Learned estimates of DFT results for materials that may not exist

At the ML-DFT (r2SCAN) level, triclinic Zn3O2Se (#1) (remark: without LO-TO splitting) shows a highest-frequency Γ mode without LO–TO splitting of 510 cm⁻¹.
At the ML-DFT (r2SCAN) level, Ca2YIn10Pd6Au4 (P4/mbm) (remark: without LO-TO splitting) shows a highest-frequency Γ mode without LO–TO splitting of 195 cm⁻¹.
At the ML-r2SCAN+rVV10 level, triclinic In15RhSe16S8 (#1) (remark: without LO-TO splitting) shows a highest-frequency Γ mode without LO–TO splitting of 342 cm⁻¹.
According to ML-r2SCAN+U, monoclinic GeBiO2(OH)2 (#4) (remark: without LO-TO splitting) has a highest-frequency Γ mode without LO–TO splitting of 3689 cm⁻¹.
According to ML-DFT (r2SCAN), Dy6Si4O17 (P2/c) (remark: without LO-TO splitting) has a highest-frequency Γ mode without LO–TO splitting of 1080 cm⁻¹.
At the ML-DFT (r2SCAN) level, triclinic Sr(OH)Cl·4H2O (#2) (remark: without LO-TO splitting) shows a highest-frequency Γ mode without LO–TO splitting of 3775 cm⁻¹.
According to ML-hybrid DFT (HSE06), monoclinic BaMgBeLu2N4 (#10) (remark: without LO-TO splitting) has a highest-frequency Γ mode without LO–TO splitting of 853 cm⁻¹.
According to ML-DFT (r2SCAN), orthorhombic Al2GeO5 (#44) (remark: without LO-TO splitting) has a highest-frequency Γ mode without LO–TO splitting of 902 cm⁻¹.
At the ML-DFT (r2SCAN) level, tetragonal CdZn2As2 (#142) (remark: without LO-TO splitting) shows a highest-frequency Γ mode without LO–TO splitting of 233 cm⁻¹.
At the ML-r2SCAN+U level, Li2MnSiO4 (Pmn21) (remark: without LO-TO splitting) shows a highest-frequency Γ mode without LO–TO splitting of 932 cm⁻¹.
At the ML-DFT (r2SCAN) level, triclinic C30H38N6O2 (#2) (remark: without LO-TO splitting) shows a highest-frequency Γ mode without LO–TO splitting of 3210 cm⁻¹.
At the ML-DFT (r2SCAN) level, orthorhombic La4Ag4SO7 (#62) (remark: without LO-TO splitting) shows a highest-frequency Γ mode without LO–TO splitting of 577 cm⁻¹.
According to ML-hybrid DFT (HSE06), Ge2TiO3(PdO3) (R3) (remark: without LO-TO splitting) has a highest-frequency Γ mode without LO–TO splitting of 814 cm⁻¹.
At the ML-DFT (r2SCAN) level, orthorhombic ZrIr (#63) (remark: without LO-TO splitting) shows a highest-frequency Γ mode without LO–TO splitting of 208 cm⁻¹.
According to ML-r2SCAN+U, rhombohedral MgFe3(CO3)4 (#146) (remark: without LO-TO splitting) has a highest-frequency Γ mode without LO–TO splitting of 1501 cm⁻¹.
According to ML-DFT (r2SCAN), Sc5Ti2ReNi3 (Cm) (remark: without LO-TO splitting) has a highest-frequency Γ mode without LO–TO splitting of 295 cm⁻¹.